Calculated results with some random noise added

1. monoclinic HfO2 (P21/c), V_Hf-V_O complex: approximate HSE06 transition level above valence band (-2/-3) 5.76 eV